Surrogate-model predictions

When W substituting for Zn as a nearest neighbour of Ca substituting for In in crystalline InGaZnO4, with Ga and Zn ordered in rows is calculated with ML-estimated HSE06, the binding energy of the complex formed via Ca_In(-1) + W_Zn(+2) → Ca_In–W_Zn(+1) is 0.63 eV.
When selenium replacing an oxygen atom next to interstitial hydrogen in HfO2 (space group Pca21) is calculated with ML-HSE06, the binding energy of the pair in charge state -1 is 0.42 eV.
We ran ML-estimated HSE06 on Al on the C sublattice paired with the O_i defect at nearest-neighbour distance in C (space group Fd-3m) (remark: shallow levels aren't counted) and found that its +1/0 thermodynamic level below the CBM is 4.05 eV.
We ran surrogate HSE06 on Si occupying one Ti site next to the H interstitial in anatase TiO2 and found that its binding energy (positive if they attract) (Si_Ti(0) + H_i(+1) → Si_Ti–H_i(+1)) is 0.24 eV.